## Nb6GaPt (#200)
ML-r²SCAN results
R(450 nm): 62 %

## LaNiGa6 (#123)
ML-r²SCAN results
R(450 nm): 58 %

## Zn3Cr4Ni6GePd2 (#156)
ML-r²SCAN results
R(450 nm): 54 %

## Sc4CuPt2 (#166)
ML-r²SCAN results
R(450 nm): 29 %

## NbCrZnC (#164)
ML-r²SCAN results
R(450 nm): 49 %

## Ba2Ga8Si6Mo (#115)
ML-r²SCAN results
R(450 nm): 57 %

## LaZnZr2 (#141)
ML-r²SCAN results
R(450 nm): 59 %

## Cd3Au12Co (#187)
ML-r²SCAN results
R(450 nm): 55 %

## MgNiAg2 (#65)
ML-r²SCAN results
R(450 nm): 60 %

## YbAgGa (#189)
ML-r²SCAN results
R(450 nm): 55 %

## YZn (#141)
ML-r²SCAN results
R(450 nm): 47 %

## MgNOs2 (Imm2)
ML-r²SCAN results
R(450 nm): 51 %

## CuPd3Se6 (#146)
ML-r²SCAN results
R(450 nm): 62 %

## HfAl4Ru5 (P4/mmm)
ML-r²SCAN results
R(450 nm): 41 %

## Zn3Sc (Cmcm)
ML-r²SCAN results
R(450 nm): 53 %

## Zr6PdGe2 (#189)
ML-r²SCAN results
R(450 nm): 49 %

## Zr2MnCo11Pd6 (#8)
ML-r²SCAN results
R(450 nm): 57 %

## LaMgRu (#64)
ML-r²SCAN results
R(450 nm): 51 %

## LaPt4W (P6/mmm)
ML-r²SCAN results
R(450 nm): 56 %

## CrOsRhSn (F-43m)
ML-r²SCAN results
R(450 nm): 49 %

## TiTaCoPd (#47)
ML-r²SCAN results
R(450 nm): 48 %

## YV2Co3 (#123)
ML-r²SCAN results
R(450 nm): 57 %

## ZrTi (#129)
ML-r²SCAN results
R(450 nm): 53 %

## Tm4Zn4CrNi3 (#216)
ML-r²SCAN results
R(450 nm): 53 %